Nb (110)/ThO2 (110) stack | ML-r²SCAN+rVV10 (remark: this method failed a lab check) | adhesion work (no more than twice the surface energy of the metal): 1.5 J m⁻²
CuCo11O16 [#10] | ML-r²SCAN+U | hole mass parallel to the c-axis: 6 mₑ